Rough figures, taken from calculations and perturbed at random

When the C_O-W_In complex in bixbyite In2O3 in Ia-3 is calculated with approximate HSE06 (remark: a level of C_O–W_In may be missing), the +3/+1 thermodynamic level (from VBM) is 1.31 eV.
We ran approximate HSE06 on the Cl_O-H_i pair in α-Al2O3 (remark: a lower state of Cl_O–H_i(+3) may be missing) and found that its (+3/+2) level measured from the valence band maximum is -0.13 eV.
When Be on B's site next to a vacancy of N in hexagonal BN is calculated with approximate HSE06, the transition level above valence band (+2/0) is 0.57 eV.
We ran approximate HSE06 on a complex of Zn substituting for Ga and a missing Ga atom in crystalline InGaZnO4, with Ga and Zn ordered in rows (remark: Zn_Ga–v_Ga(+1) can rearrange into a lower defect; the host may rearrange around Zn_Ga–v_Ga(+1); the host may rearrange around Zn_Ga–v_Ga(0)) and found that its transition level above valence band (+1/0) is 0.73 eV.
When an interstitial F atom immediately neighbouring the C_Si substitutional defect in α-quartz SiO2 is calculated with approximate HSE06 (remark: C_Si–F_i(0) can rearrange into a lower defect; C_Si–F_i can rearrange into a lower defect), the ε(0/-2) − E_V is 5.78 eV.
We ran approximate HSE06 on the Cl_O-Nb_Zr complex in monoclinic ZrO2 in P21/c and found that its (+1/0) level measured from the valence band maximum is 4.08 eV.
We ran approximate HSE06 on Sb on Si's site next to interstitial Si in c-Si (remark: Sb_Si–Si_i(+1) is lower with its parts further apart) and found that its transition level for +2/+1 relative to the VBM is 0.21 eV.
We ran approximate HSE06 on the F_C-N_C pair in 4H-SiC and found that its transition level above valence band (0/-1) is 3.07 eV.
When the V_Zn-V_Zn pair in wurtzite ZnO in P63mc is calculated with approximate HSE06 (remark: v_Zn–v_Zn(-4) may not be converged), the thermodynamic charge transition level (-3/-4) from the valence band is 1.89 eV.
We ran approximate HSE06 on a single Nb atom replacing Hf and the Al_Hf substitutional defect on neighbouring sites in monoclinic HfO2 and found that its transition level above valence band (+1/0) is 0.64 eV.
We ran approximate HSE06 on Li on Al's site next to O on N's site in wurtzite AlN in P63mc and found that its transition level above valence band (0/-1) is 1.53 eV.
When a complex of a Mg atom occupying a Ga site and a vacant N site in hexagonal GaN is calculated with approximate HSE06, the position of the +2/0 level above the VBM is 1.08 eV.
When the nearest-neighbour pair of C occupying one N site and the O_N substitutional defect in β-Si3N4 is calculated with approximate HSE06 (remark: C_N–O_N(-1) has rearranged away from the named sites; the host may rearrange around C_N–O_N(-1)), the position of the 0/-1 level above the VBM is 4.68 eV.
When nitrogen in place of one oxygen atom in hafnon, HfSiO4 is calculated with approximate HSE06, the position of the 0/-1 level above the VBM is 2.78 eV.
When the F_S-Re_Mo pair in bulk 2H-MoS2 is calculated with approximate HSE06, the E(0/-1) − E_VBM is 1.59 eV.
We ran approximate HSE06 on the Si_Y-Si_Y pair in cubic Y2O3 in Ia-3 and found that its location of ε(+3/+2) above the valence band edge is 0.49 eV.